## orthorhombic CuNb₂O₆
ML-r2SCAN meta-GGA results
effective hole mass: 8.9 m_0

## Ti3V3Po2Br8Cl6 (P3m1)
ML-r2SCAN+U+rVV10 results
effective hole mass: 6.5 m_0

## SrNaSBr (#166)
ML-r2SCAN+rVV10 results
effective hole mass: 2.54 m_0

## KBeCo₃O₆ (#160)
ML-r2SCAN+U results
effective hole mass: 6.4 m_0

## NiHfF₆ (#148)
ML-r2SCAN+U results
effective hole mass: 21.0 m_0

## CuCoO(VO₄) (#2)
ML-r2SCAN+U results
effective hole mass: 6.2 m_0

## K₄MgInP₃ (#12)
ML-r2SCAN+rVV10 results
effective hole mass: 2.49 m_0

## MnOF₃ (#15)
ML-r2SCAN+U+rVV10 results
effective hole mass: 12.4 m_0

## RbLa₃F₁₀ (#225)
ML-r2SCAN meta-GGA results
effective hole mass: 8.4 m_0

## Ba₂H₂IF (#46)
ML-r2SCAN meta-GGA results
effective hole mass: 1.70 m_0

## CuTc₂O₈ (#26)
ML-r2SCAN+rVV10, averaged at 300 K results
⟨mh*⟩: 11.2 m_0

## Ge₈H₆I₄ (#2)
ML-r2SCAN+rVV10 results
effective hole mass: 0.64 m_0

## Ba3CaSe4 (Cmmm)
ML-r2SCAN+rVV10 results
effective hole mass: 0.82 m_0

## Rb₂LiGdBr₆ (#225)
ML-r2SCAN+rVV10 results
effective hole mass: 1.48 m_0

## PrAl6CoC9N8 (P63/mmc)
ML-HSE06 with spin-orbit coupling where it matters, averaged at 300 K, over all directions results
⟨mh*⟩ (HSE06): 1.19 m_0

## SrSi(AlO₃)₂ (#148)
ML-r2SCAN meta-GGA results
effective hole mass: 2.91 m_0

## K₂MgSnSe₄ (#121)
ML-r2SCAN+rVV10 results
effective hole mass: 1.22 m_0

## Ca₂ScVO₆ (#14)
ML-r2SCAN meta-GGA results
effective hole mass: 4.3 m_0

## NaSmUO₅ (#14)
ML-r2SCAN meta-GGA results
effective hole mass: 3.02 m_0

## Li3NaPb2O6 (I-43m)
ML-r2SCAN meta-GGA results
effective hole mass: 3.7 m_0

## K₂Li₂HfSe₄ (#21)
ML-r2SCAN+rVV10 results
effective hole mass: 1.12 m_0

## V₅Pb₃Cl₁₉O₃F₂ (#9)
ML-r2SCAN+U results
effective hole mass: 17.4 m_0

## NaLu2F7 (Cmmm)
ML-r2SCAN meta-GGA results
effective hole mass: 5.0 m_0

## AuHg₂AlSe₄ (#121)
ML-HSE06 with spin-orbit coupling where it matters, averaged at 300 K, over all directions results
⟨mh*⟩ (HSE06): 0.70 m_0

## BaRu₂O₆ (#162)
ML-r2SCAN meta-GGA results
effective hole mass: 2.70 m_0

## Ba₃LuB₉O₁₈ (#176)
ML-r2SCAN meta-GGA results
effective hole mass: 5.7 m_0

## Bi₃SCl₇ (#156)
ML-r2SCAN+rVV10 results
effective hole mass: 4.7 m_0

## CaLu2HfSe6 (C2/m)
ML-r2SCAN meta-GGA results
effective hole mass: 0.56 m_0

## BaCa₂Tb₃InO₉ (#6)
ML-r2SCAN meta-GGA results
effective hole mass: 2.54 m_0

## FrCuPaSe₃ (#63)
ML-r2SCAN+rVV10 results
effective hole mass: 31.0 m_0

## Se12H4F4I2N2 (P-1)
ML-r2SCAN+rVV10 results
effective hole mass: 1.61 m_0

## InSbSiSe5 (R-3)
ML-r2SCAN+rVV10 results
effective hole mass: 1.17 m_0